Properties predicted by machine learning for known or invented materials

[ML-r²SCAN+rVV10] Al3Sc(111) on Ti-ended Ti5Si3(10−11) (Mn5Si3 structure) (remark: this method failed a lab check): work of separation = 2.82 J/m²
[ML-r²SCAN+rVV10] Zn (0001) on top of LaPO₄ (010) (remark: this method failed a lab check): work of separation = 0.43 J/m²
[ML-r²SCAN+rVV10] NiAl (110) on top of Ti₂N (111) (remark: this method failed a lab check): work of separation = 2.71 J/m²
[ML-r²SCAN+rVV10] V (110) on top of MoC (101̄0) (remark: this method failed a lab check): work of separation = 6.28 J/m²
[ML-r²SCAN+rVV10] Ni(111) on PtSi(210) (MnP structure) (remark: this method failed a lab check): work of separation = 3.28 J/m²
[ML-r²SCAN+rVV10] Na(110) on Y2Si2O7(111) (thortveitite structure) (remark: this method failed a lab check): work of separation = 0.53 J/m²
[ML-r²SCAN+rVV10] Cu₃Au (111) on top of corundum-type In₂O₃ (0001) (remark: this method failed a lab check): work of separation = 1.31 J/m²
[ML-r²SCAN+rVV10] Cu (111) on top of Ca-terminated CaZrO₃ (010) (remark: this method failed a lab check): work of separation = 1.03 J/m²
[ML-r²SCAN+rVV10] Na (110) on top of Mo-terminated MoB₂ (0001) (remark: this method failed a lab check): work of separation = 1.46 J/m²
[ML-r²SCAN+rVV10] Li(110) on LiYF4(112) (scheelite structure) (remark: this method failed a lab check): work of separation = 0.56 J/m²
[ML-r²SCAN+rVV10] Au (001) on top of LaPO₄ (001) (remark: this method failed a lab check): work of separation = 0.61 J/m²
[ML-r²SCAN+rVV10] V (110) on top of YAlO₃ (001) (remark: this method failed a lab check): work of separation = 2.52 J/m²
[ML-r²SCAN+rVV10] Pd(001) on V2C(111) (ζ-Fe2N structure) (remark: this method failed a lab check): work of separation = 4.25 J/m²
[ML-r²SCAN+rVV10] Rh (111) on top of Ti-terminated Ti₂SnC (0001) (remark: this method failed a lab check): work of separation = 6.11 J/m²
[ML-r²SCAN+rVV10] Zn(0001) on LaGaO3(120) (orthorhombic perovskite structure) (remark: this method failed a lab check): work of separation = 0.76 J/m²
[ML-r²SCAN+rVV10] Cu₃Au (111) on top of KMgF₃ (110) (remark: this method failed a lab check): work of separation = 0.52 J/m²
[ML-r²SCAN+rVV10] Al3Sc(111) on LiYF4(101) (scheelite structure) (remark: this method failed a lab check): work of separation = 0.51 J/m²
[ML-r²SCAN+rVV10] Ca(111) on Sr2TiO4(001) (K2NiF4 structure) (remark: this method failed a lab check): work of separation = 1.13 J/m²
[ML-r²SCAN+rVV10] Li (110) on top of YOF (0001) (remark: this method failed a lab check): work of separation = 0.43 J/m²
[ML-r²SCAN+rVV10] Pb (001) on top of BaF₂ (110) (remark: this method failed a lab check): work of separation = 0.23 J/m²
[ML-r²SCAN+rVV10] Pb (111) on top of rutile-type GeO₂ (110) (remark: this method failed a lab check): work of separation = 0.82 J/m²
[ML-r²SCAN+rVV10] W (110) on top of ZrC (110) (remark: this method failed a lab check): work of separation = 4.89 J/m²
[ML-r²SCAN+rVV10] Ag (001) on top of Si-terminated Mo₅Si₃ (110) (remark: this method failed a lab check): work of separation = 2.07 J/m²
[ML-r²SCAN+rVV10] Mg (0001) on top of Sc-terminated ScB₂ (0001) (remark: this method failed a lab check): work of separation = 1.92 J/m²
[ML-r²SCAN+rVV10] CuAu (101) on top of ZrSi (210) (remark: this method failed a lab check): work of separation = 2.66 J/m²
[ML-r²SCAN+rVV10] Ag(001) on NiSi(011) (MnP structure) (remark: this method failed a lab check): work of separation = 2.21 J/m²
[ML-r²SCAN+rVV10] K (110) on top of Ta₂O₅ (111) (remark: this method failed a lab check): work of separation = 0.87 J/m²
[ML-r²SCAN+rVV10] Pt(001) on TaN(10−11) (ε-TaN structure) (remark: this method failed a lab check): work of separation = 4.25 J/m²
[ML-r²SCAN+rVV10] Na (110) on top of AlF₃ (101̄0) (remark: this method failed a lab check): work of separation = 0.53 J/m²
[ML-r²SCAN+rVV10] Ru (0001) on top of KBr (001) (remark: this method failed a lab check): work of separation = 0.51 J/m²
[ML-r²SCAN+rVV10] V (110) on top of N-terminated Ta₂N (112̄1) (remark: this method failed a lab check): work of separation = 4.61 J/m²
[ML-r²SCAN+rVV10] Zr (0001) on top of Pd₂Si (0001) (remark: this method failed a lab check): work of separation = 3.81 J/m²